Students should remember that Ir2FeS4 has an ML-estimated optical dielectric constant of 11.9.

cubic PZn2 (Fm-3m) (RT): ML-estimated fusion temperature = 1000 K

Yes — the room-temperature ML-estimated thermal conductivity κ of Ga2Sr3N4 is 2.4 W/(m K).

LaCsO2 (RT): ML-estimated static dielectric constant = 20